Calculated results with some random noise added

Within approximate HSE06, the Mg_Al-V_N pair in 2H-AlN is found to have a 0/-1 thermodynamic level (from VBM) of 4.93 eV.
Within approximate HSE06, C on O's site next to Si on Hf's site in monoclinic HfO2 is found to have a binding energy (attraction positive) for C_O(+3) + Si_Hf(0) → C_O–Si_Hf(+3) of 3.08 eV.